# Learned estimates of DFT results for known or invented materials

Formula  Symmetry  Functional  Surface energy σ [J m-2]
orthorhombic BaSc3Sb4 (201) surface  #65  ML-r2SCAN+rVV10  0.61
tetragonal ErNi2Sb2 (101) surface  #139  ML-DFT-r2SCAN  0.78